Estimated by a model fitted to DFT

compound  symmetry  system  method  remark  result
β-gallium(III) oxide  -  Al_Ga–N_O center  ML-HSE06  -  association energy (positive = bound) for neutral pair from neutral constituents -0.21 eV
ferroelectric orthorhombic hafnia  -  In_Hf–K_i center  surrogate HSE06  shallow levels aren't counted  charge-state transition level (+/0) under the CBM 5.63 eV
hexagonal lanthana  P-3m1  Zn_La–Zr_La center  ML-HSE06  -  association energy (positive = bound) for Fermi energy at mid-gap 0.47 eV
HfZrO4 (HZO)  Pc  Ga_O–Fe_i center, alloy in an ordered configuration  ML-HSE06  shallow levels aren't counted  charge-state transition level (2+/+) referenced to the VBM 2.7 eV
4H-silicon carbide  P63mc  O_C–Te_C center  ML-HSE06  -  association energy (positive = bound) for (O_C-Te_C)^{2+} formed from O_C^{0} + Te_C^{2+} 1.46 eV
hexagonal gallium(III) nitride  -  O_N–Re_Ga center  estimated HSE06  -  association energy (positive = bound) for (O_N-Re_Ga)^{2+} formed from O_N^{+} + Re_Ga^{+} -0.53 eV
diamond cubic silicon  -  C_Si–Pd_Si center  surrogate HSE06  -  association energy (positive = bound) for (C_Si-Pd_Si)^{-} formed from C_Si^{0} + Pd_Si^{-} 0.52 eV
α-quartz SiO2  P3221  B on Si's site next to interstitial Cu  ML-predicted HSE06  -  association energy (positive = bound) for (B_Si-Cu_i)^{+} formed from B_Si^{0} + Cu_i^{+} 2.52 eV
zincblende aluminum arsenide  F-43m  diffusion of the La_Al-V_Al complex, charge state -3  ML-predicted HSE06  -  migration barrier 2.35 eV
ZrSiO4  I41/amd  Pt migration by the interstitial mechanism, zircon-type, charge +2  ML-HSE06  -  migration barrier 1.09 eV
cubic diamond (carbon)  -  Br_C–C_i center  ML-HSE06  -  association energy (positive = bound) for neutral pair from neutral constituents 5.37 eV
alpha-aluminum oxide  -  Li_Al–V_Al center  surrogate HSE06  -  association energy (positive = bound) for (Li_Al-V_Al)^{2-} formed from Li_Al^{2-} + V_Al^{0} 0.65 eV